Estimated by a model fitted to DFT

rhombohedral YOF, As interstitial migration, q = +5 / ML-predicted r2SCAN meta-GGA / migration barrier: 2.16 eV
zincblende CdTe, W interstitial migration, q = +2 / ML-predicted HSE06 hybrid DFT / migration barrier: 1.11 eV
zincblende GaP, Ru interstitial migration, q = +4 / ML-estimated r2SCAN meta-GGA / migration barrier: 1.95 eV
orthorhombic NiSi, F interstitial migration / ML-estimated r2SCAN meta-GGA / migration barrier: 0.54 eV